These calculated values have been blurred a little, so none is exact.

In approximate r²SCAN, the energy of segregation from the silicon interior to the interface associated with N in place of Ge or Si at the interface of Si0.5Ge0.5 on Si(001) (1.69×10¹⁴ per cm²) (remark: another sort of site lies lower; the alloy is an ordered stand-in) is -0.1 eV.
The value we adopt for the approximate r2SCAN with HSE06 band edges ΦBn of a Cr₃Si contact on Ge(110) is 0.5 eV.
Applied to a Gd₃NbO₇(100) (Cmcm)/CdS(110) (F-43m) junction, approximate r2SCAN+rVV10 gives the work of separation (WoS) as about 0.9 J/m².
We report the approximate HSE06 energy of the interstitial configuration at the interface, measured from the primary interface site for F_i at the In₀.₅Al₀.₅As/In₀.₅Ga₀.₅As(001) heterointerface (sheet concentration of 1.44×10¹⁴ atoms/cm²) as about -0.1 eV.
Based on approximate HSE06, the segregation energy from bulk InP for Se substituting for As or P at the In₀.₅Ga₀.₅As/InP(001) interface (sheet concentration of 1.43×10¹⁴ atoms/cm²) is estimated at -0.08 eV.
For a system consisting of Alᵢ migration in β-Si₃N₄ (P6₃/m, charge state +1), the approximate r²SCAN Em along [0 0 1] is about 0.10 eV.
If you need the impurity-vacancy binding energy (positive for attraction) for diffusion of the W_Ru-V_Ru complex in hcp Ru (P6₃/mmc), approximate r²SCAN gives 0.0 eV.
The valence band offset (In₀.₅Ga₀.₅P relative to GaAs) for the junction between the In₀.₅Ga₀.₅P layer and the underlying (001)-oriented GaAs, according to approximate HSE06, is -0.35 eV.
Our approximate HSE06 + spin-orbit coupling estimate of the conduction band offset (GaAs₀.₆₂₅P₀.₃₇₅ relative to AlAs₀.₄₃₇₅P₀.₅₆₂₅) for the junction between AlAsP (56.25% P) and GaAsP (37.5% P), strained to AlAs₀.₄₃₇₅P₀.₅₆₂₅ (001) is 0.45 eV.
Our approximate r²SCAN estimate of the (0 0 1) in-plane migration barrier for diffusion of the Si_La-V_La complex in hexagonal La₂O₃ (P-3m1, charge state -2) (remark: The lowest form's or the saddle's largest moves, in the smaller cell and then in HSE06, add up to over 0.8 Å, so HSE06's value is less sure) is 2.4 eV.
The approximate r2SCAN (VASP, on a learned potential's structure, cutoff ev: 450, mesh ang: 32) segregation energy normalized by the number of defects for the O-doped Cu Σ11(332) GB (interstitial site 1) is -0.89 eV.
When Sb substituting for Si in atomic plane 3 of the interface between amorphous Ti₀.₃₃(Si,Ge)0.67 and Si₀.₅Ge₀.₅ (site 1, coordinated by 1 Ge and 3 Si, sample 3) is treated with approximate r2SCAN (VASP, relaxed), the electron Schottky barrier shift ΔφBn is -0.72 eV.
Based on approximate r2SCAN+rVV10, the work of separation (WoS) for a Mo₅Ge₃(100) (I4/mcm)/Zr₃GeO₈(001) (I-42m) junction (remark: this method failed a lab check: work of separation) is estimated at about 1.7 J/m².
In approximate HSE06 + spin-orbit coupling, the valence band offset (In₀.₅₆₂₅Al₀.₁₈₇₅Ga₀.₂₅As relative to In₀.₃₇₅Al₀.₆₂₅As) associated with the junction between In₀.₅₆₂₅Al₀.₁₈₇₅Ga₀.₂₅As and InAlAs (37.5% In), strained to InP (001) is about 0.0 eV.
Note that the approximate r²SCAN W_sep (unrelaxed) for a film of crystalline Ag₃W on a-HfO₂, interfacial oxygen 4.5 nm⁻² (remark: a learned potential made the glass) is about 3.43 J/m².
